Predictions of a model fitted to DFT for possibly hypothetical materials

Ge–Si–Te glass (42 at.% Ge, 24 at.% Si and 34 at.% Te); ML-HSE06 (remark: a learned potential made the glass); estimated energy gap excluding band tails 1.4 eV
orthorhombic SrTb2MgO5 (Pnma); ML-r2SCAN, quasi-harmonic to first order; mean linear thermal expansion coefficient at 300 K from r2SCAN 11 ppm/K